These calculated values have been blurred a little, so none is exact

[approximate HSE06] wurtzite AlN (space group P63mc), Ga on Al's site next to a vacancy of N: binding energy for neutral pair from neutral constituents (positive = bound) = 0.75 eV
[approximate HSE06] 4H-SiC, oxygen–fluorine complex (O_C–Fᵢ): binding energy for O_C[+1] + Fᵢ[-1] ⇌ (O_C–Fᵢ)[0] (positive = bound) = 2.14 eV
[approximate HSE06] HfSiO₄ (space group I4₁/amd, #141), vacancy–vacancy complex (V_O–V_Si) (remark: v_O–v_Si can rearrange into a lower defect; v_Si(0) can rearrange into a lower defect; v_Si can rearrange into a lower defect): binding energy for neutral pair from neutral constituents (positive = bound) = 5.78 eV
[approximate HSE06] monoclinic HfO₂ (space group P2₁/c, #14), carbon–lutetium complex (C_O–Lu_Hf): binding energy for neutral pair from neutral constituents (positive = bound) = 3.14 eV